Estimates, from a fitted model

-- ML-estimated dielectric constant of KNaO is 9.8
-- ML-estimated dielectric constant of HfSc2SiO7 is 13.7
-- ML-estimated dielectric constant of Si2TeH6C3N8 is 4.93
-- ML-estimated dielectric constant of Fe2Ag2W3O12 is 11.7
-- ML-estimated dielectric constant of LaCrGeO5 is 21.4